Note: every value here is a machine-learned estimate of the named method's result; none was calculated or measured. Some random noise has been added.

Going by ML-predicted r2SCAN, the solute segregation energy (energy with the dopant at its preferred interface site less that with it in the semiconductor) for Ge substituting for Si where ErSb meets Si(110) (remark: an idealized interface) should be -0.2 eV.
Checked the ML-predicted r2SCAN work of separation after relaxation for rock salt-type SrO(001) covered first with an amount of H equivalent to 0.88 ML and then with Ag(001) (remark: not checked against measurements) and got 0.92 J m-2.
The ML-predicted r2SCAN value of the dopant segregation energy (best interface site relative to the semiconductor interior, negative if the interface is preferred) for one C atom in an interstitial position located at the Si(110)/CoSi2 boundary (remark: an idealized interface) is about -2.3 eV.
The value we adopt for the ML-predicted r2SCAN relaxed separation work (lower of the values for leaving the impurity on the film or on the substrate) of RuAl(110) in contact with CrB-type TaB(111) across an interface containing a sheet density of 2.9e14 S atoms per cm² (remark: not checked against measurements) is about 2.1 J m-2.
For the complex binding energy (positive if bound) for neutral defects for the Mn_Ge–Sr_Ge pair in Ge (germanium), the ML-predicted HSE06 value is about 1.8 eV.
When a layer of Tl(0001) on a substrate of rock salt-type TiC(001) with 7.4e14 atoms/cm² of N sandwiched between them (remark: not checked against measurements) is treated with ML-predicted r2SCAN, the relaxed separation work (lower of the values for leaving the impurity on the film or on the substrate) is 0.6 J m-2.
Evaluating the relaxed work of adhesion for CrB-type VB(111) coated with Au(001), with 1.9 S atoms per square nanometre at the boundary (remark: not checked against measurements) with ML-predicted r2SCAN gives 1.5 J m-2.
